Rough figures, taken from calculations and perturbed at random.

The entry for the interface between largely disordered Ni3Zr and amorphous Al2O3 (remark: a learned potential made the glass) records the approximate r2SCAN meta-GGA unrelaxed work of separation as about 3.26 J/m².
[approximate PBE0] The transition level above valence band (0/-1) for a substitutional C impurity at the O site complexed with interstitial Li (C_O–Li_i) in low quartz (SiO2) is 4.5 eV.
Method: approximate HSE06 hybrid DFT; property: migration barrier (in all three dimensions); structure: Pt hopping between interstitial positions in 3C-SiC (+2 charge state); value: about 2.3 eV.
The approximate r2SCAN+rVV10 with HSE06 band edges functional places the conduction offset (film less substrate) for a MgF2(100)/LaOBr(001) heterostructure at about 1.1 eV.
The approximate r2SCAN+rVV10 with HSE06 band edges data give the conduction offset (film less substrate) for a BeS(110)/CaMg2Bi2(10-11) heterostructure as -0.3 eV.
Entry for the In0.0625Ga0.9375P0.375Sb0.625–InP heterointerface grown on InP(001): approximate HSE06+SOC electron barrier from the first layer into the second = -0.52 eV.
Turning to a substitutional Ca impurity at the Ga site complexed with a substitutional Zn impurity at the Ga site (Ca_Ga–Zn_Ga) in GaN, the approximate r2SCAN meta-GGA binding energy (positive if they attract) (Ca_Ga(0) + Zn_Ga(-1) → Ca_Ga–Zn_Ga(-1)) amounts to 0.02 eV.
We report the approximate r2SCAN meta-GGA segregation energy (from the interior of In0.5Al0.5As) for an interfacial Cd impurity occupying the Al, Ga or In site in the In0.5Al0.5As-on-In0.5Ga0.5As(001) heterostructure (impurity sheet density 1.44×10¹⁴ cm⁻²) as about -0.10 eV.
Going by approximate r2SCAN meta-GGA, the top of the highest hop in which the guest moves for vacancy-assisted diffusion of substitutional Al on Ga sites in GaSb (-3 charge state) should be about 1.96 eV.
With approximate r2SCAN meta-GGA, the segregation energy at the deepest site for Ca solute in Al at 550 K is -1.76 eV.
In the case of Sn for Si in the film (site 1, with 4 Ti and 3 Ge as neighbours) at a contact of amorphous Ti0.62(Si,Ge)0.38 on Si0.5Ge0.5, sample 3, the segregation energy from the bulk from approximate HSE06+SOC is about 0.3 eV.
The approximate r2SCAN meta-GGA data give the segregation energy (from the interior of Al0.25Ga0.75As) for oxygen substituted for arsenic at the interface of Al0.25Ga0.75As grown on GaAs(001) (impurity sheet density 0.78×10¹⁴ cm⁻²) as 0.05 eV.
Approximate r2SCAN+rVV10 with HSE06 band edges | monolayer WTe2 stacked on monolayer Mo0.25W0.75Se2 (remark: this method failed a lab check: barrier for holes) | hole barrier from the lower sheet into the upper | about -0.3 eV
What does approximate r2SCAN meta-GGA give for the segregation energy (from the interior of GaAs) of nitrogen substituted for arsenic at the interface of Al0.25Ga0.75As grown on GaAs(001) (impurity sheet density 0.78×10¹⁴ cm⁻²)? about -0.37 eV.
For B in place of Ge or Si at the interface of Si on Si0.75Ge0.25(001) (1.66×10¹⁴ per cm²) (remark: the alloy is an ordered stand-in), the approximate r2SCAN meta-GGA segregation energy (from the interior of Si0.75Ge0.25) is about 0.02 eV.
Estimated segregation energy per defect for a Σ11(113) GB in Ir with interstitial Si (site 1) and substitutional H (compressed site) (approximate LDA (VASP, on a learned potential's structure, grain ang: 16, mesh ang: 48, relaxed ang: 10)): -0.4 eV.
We report the approximate r2SCAN meta-GGA upper bound on the migration barrier (in all three dimensions) for Co hopping between interstitial positions in GaN (+2 charge state, unpaired electrons: 3) as about 1.39 eV.
For Fddd Ag2SeO4(011) on Pbcn CaB2O4(001), the approximate r2SCAN+rVV10 with HSE06 band edges valence offset (film less substrate) is about -0.15 eV.
